Neural-network predictions for possibly hypothetical materials (not first-principles results):

ML-r²SCAN+rVV10 with HSE06 band edges predicts that trigonal BaMg<sub>2</sub>As<sub>2</sub> (0001)/cubic BaSnO<sub>3</sub> (100) has a valence band offset (BaMg<sub>2</sub>As<sub>2</sub> relative to BaSnO<sub>3</sub>) of 2.68 eV.